ML estimates for known or invented materials (not first-principles results):

Compound; Space group; Method; Bulk modulus B [GPa]
LaIn5; Cmmm; ML-DFT (r2SCAN); 49.5
Sr3Ca2BeAs3H3; P3m1, trigonal; ML-r2SCAN+rVV10; 47.6
KAlIn2S5; P2_12_12_1, orthorhombic; ML-DFT (r2SCAN); 31.0
Te7Ir4Rh2S; P-42m, tetragonal; ML-r2SCAN+rVV10; 99
PdCu2Au; P1; ML-DFT (r2SCAN); 166
La12SnAs4C5; I-4; ML-r2SCAN+rVV10; 66
LaMn2AlFeCoS8; P-1, triclinic; ML-r2SCAN+rVV10; 64
CoGaGe2; Cmcm; ML-DFT (r2SCAN); 116
InPdF6; P-1; ML-r2SCAN+rVV10; 38.9
CaCe2Se4; I-42d, tetragonal; ML-r2SCAN+rVV10; 61
Ca2LaMg2; Cmce, orthorhombic; ML-DFT (r2SCAN); 26.0
LaY2InN; P4/mmm, tetragonal; ML-DFT (PBEsol); 85
TiHfNi4; F-43m, cubic; ML-r2SCAN+rVV10; 202
Zr11NbN2O2; P3m1, trigonal; ML-r2SCAN+rVV10; 146
Zn3In; P6_3/mmc, hexagonal; ML-DFT (LDA); 76
ZrPd7Sn2; I4/mmm, tetragonal; ML-DFT (r2SCAN); 149
Nb3Mo2Rh; P4/mmm, tetragonal; ML-DFT (r2SCAN); 224
Gd3Y9Ga2P4Se6; C2/m, monoclinic; ML-DFT (PBEsol); 79
GaBS3; Cc, monoclinic; ML-r2SCAN+rVV10; 50.9
Sc4ZnAl3; R-3m, rhombohedral; ML-DFT (r2SCAN); 82
Sr2MgIr; R3m, rhombohedral; ML-r2SCAN+rVV10; 25.4
CaIn5O8; P4_332, cubic; ML-DFT (r2SCAN); 138
Hg6BiF12; P-1; ML-DFT (r2SCAN); 41.6
Sr4Ag3Ga; Pmm2, orthorhombic; ML-DFT (r2SCAN); 29.7